Values estimated by a neural network for known or invented materials (not calculations).

crystal & symmetry & theory & elastic constant (C66) [GPa] \\
\hline
Zr$_4$Si$_7$ & C2/m & ML-r2SCAN & 102.9 \\